Surrogate-model predictions

Q: What does ML-predicted HSE06 give for a V_Hf vacancy paired with a lithium atom at an interstitial site in polar orthorhombic HfO2 (remark: shallow levels aren't counted)?
A: The E(0/-1) − E_VBM is 1.46 eV.